Rough figures, taken from calculations and perturbed at random.

For a system consisting of Au diffusing interstitially in rhombohedral FOY (R-3m, rhombohedral, q = +1), the approximate DFT (r2SCAN) upper limit of the migration energy for three-dimensional diffusion is 2.66 eV.
We consider Mn diffusing interstitially in tetragonal OSn (P4/nmm, tetragonal, q = +2, unpaired electrons: 5), for which the approximate DFT (r2SCAN) upper limit of the migration energy for three-dimensional diffusion is about 0.94 eV.
For Fe diffusing interstitially in bulk 2H-MoS2 (P63/mmc, hexagonal, q = 0, unpaired electrons: 2) (remark: By the program's test, r2SCAN's top is a crossing of two electronic states, and not a smooth saddle; In r2SCAN, at the highest saddle, 1.0 electrons are in levels that lie above the host's conduction edge or under 0.15 eV below it, so they may be the host's, and the defect may not hold this charge there), the approximate DFT (r2SCAN) upper limit of the migration energy for three-dimensional diffusion is 3.36 eV.
The approximate DFT (r2SCAN) functional places the upper limit of the migration energy for three-dimensional diffusion for vanadium diffusing interstitially in rutile O2Sn (P42/mnm, tetragonal, q = +3, unpaired electrons: 2) at 2.21 eV.
For Zr diffusing interstitially in θ-Al2O3 (C2/m, monoclinic, q = +2), the upper limit of the migration energy within the (1 0 0) plane expected from approximate DFT (r2SCAN) is 2.64 eV.
With approximate DFT (r2SCAN), the upper limit of the migration energy for three-dimensional diffusion for He diffusing interstitially in ZnO (zinc oxide) (q = 0) is about 1.35 eV.
Property: upper limit of the migration energy within the (0 1 0) plane; system: W diffusing interstitially in ordered ferroelectric Hf0.5Zr0.5O2 (Pc, monoclinic, q = +2); approximate DFT (r2SCAN) value: 3.99 eV.
This section concerns In migration by the interstitial mechanism in SnO (P4/nmm, tetragonal, charge +1), whose upper limit of the migration energy for three-dimensional diffusion in approximate DFT (r2SCAN) is 1.76 eV.
Applied to Co migration by the vacancy mechanism in TiSi2 (Fddd, C54, on Ti's site, paired with a vacancy of Ti) (remark: The search reached its limit of time before it had tried every likely hop, so a lower path is likelier than usual), approximate DFT (r2SCAN) gives the upper limit of the migration energy for three-dimensional diffusion as about 4.0 eV.
Note on P diffusing interstitially in ordered zinc-blende In0.5Ga0.5As (P-4m2, tetragonal, q = +1): upper limit of the migration energy for three-dimensional diffusion with approximate DFT (r2SCAN) is 1.2 eV.
In the approximate DFT (r2SCAN) description of Sb diffusing interstitially in ordered crystalline GaInO4Zn (P2/m, monoclinic, q = +3) (remark: In r2SCAN a form with the displaced host atom further from the guest, or the host further rearranged, lies up to 0.3 eV below the lowest compact form), the upper limit of the migration energy within the (0 0 1) plane is 1.94 eV.
Using approximate DFT (r2SCAN), we find that the upper limit of the migration energy for three-dimensional diffusion for Pd diffusing interstitially in α-quartz GeO2 (P3121, trigonal, q = +2) is 1.78 eV.
Applied to O migration by the vacancy mechanism in SiC (P63mc, 4H, on C's site, paired with a vacancy of C, charge +2), approximate DFT (r2SCAN) gives the upper limit of the migration energy for three-dimensional diffusion as about 4.93 eV.
